Estimated by a model fitted to DFT

With ML-estimated HSE06 hybrid DFT, we obtain for Cl on C's site next to Sc on Si's site in 4H-SiC [P63mc] (remark: shallow levels aren't counted) a trap level E_t − E_v (0/-1) of 2.84 eV.